Estimated by a model fitted to DFT

Within ML-r²SCAN+rVV10, P63/m Nb3S4(10-10) on Fm-3m Ir2P(111) is found to have a work of separation of 2 J/m2.
trigonal Ni2In3(10-10)/orthorhombic Al4CO4(110) was studied in ML-r²SCAN+rVV10 (remark: this method failed a lab check: work of separation), where its work of separation equals 0.7 J/m2.
Within ML-r²SCAN+rVV10, rutile IrO2(101)/fcc Co(111) is found to have a work of separation of 3.3 J/m2.
tetragonal CaMoO4(001)/orthorhombic TcP3(100) was studied in ML-r²SCAN+rVV10, where its work of separation equals 0.4 J/m2.
Within ML-r²SCAN+rVV10, tetragonal CuGaS2(101)/hexagonal BN(0001) is found to have a work of separation of 0.3 J/m2.
monoclinic Ni5Ge3(100)/trigonal Sc2C(01-11) was studied in ML-r²SCAN+rVV10, where its work of separation equals 3.4 J/m2.
cubic GaAs(110)/double perovskite Ca3WO6(10-1) was studied in ML-r²SCAN+rVV10, where its work of separation equals 1 J/m2.
Fm-3m Co2FeAl(100) on F-43m InAs(100) was studied in ML-r²SCAN+rVV10 (remark: this method failed a lab check: work of separation), where its work of separation equals 2.9 J/m2.
pyrite-type PdAs2(100)/cubic SrS(100) was studied in ML-r²SCAN+rVV10 (remark: this method failed a lab check: work of separation), where its work of separation equals 0.6 J/m2.
cubic CdTe(110)/antifluorite Mg2Si(110) was studied in ML-r²SCAN+rVV10, where its work of separation equals 1.3 J/m2.
cubic MgSe2(100)/cubic RuSi(100) was studied in ML-r²SCAN+rVV10, where its work of separation equals 1.7 J/m2.
Within ML-r²SCAN+rVV10, hexagonal CrSb(10-10)/chalcopyrite MgGeAs2(100) (remark: this method failed a lab check: work of separation) is found to have a work of separation of 1 J/m2.
P6/mmm NbB2(11-20) on P42/n Nb3Si(100) was studied in ML-r²SCAN+rVV10, where its work of separation equals 4.5 J/m2.
Within ML-r²SCAN+rVV10, trigonal TiSe2(0001)/CsCl-type SmRh(110) is found to have a work of separation of 1.6 J/m2.
Within ML-r²SCAN+rVV10, P63/mmc Ti3Al(10-10) on F-43m NiMnSb(111) is found to have a work of separation of 3.6 J/m2.
Within ML-r²SCAN+rVV10, bcc Ta(100)/orthorhombic PtSi(101) is found to have a work of separation of 4.2 J/m2.